# Values estimated by a neural network for materials that may not exist

YFeCoSi₃B (P1)
functional: ML-r²SCAN
unscreened plasma energy of free electrons: 2.28 eV